Rough figures, taken from calculations and perturbed at random

Crystal; Symmetry; System; Method; Remark; Result
β-Si3N4; -; complex of the Ge_Si substitutional defect and the H_i defect at nearest-neighbour separation; approximate HSE06; some electrons of Ge_Si–H_i(-3) may be the host's own; -1/-3 ionization level above the VBM 6.03 eV
4H-SiC; P63mc; Al on Si's site next to vanadium (V, which isn't a vacancy) on Si's site; approximate HSE; -; binding energy of the complex (energy released on pairing) for neutral defects 1.43 eV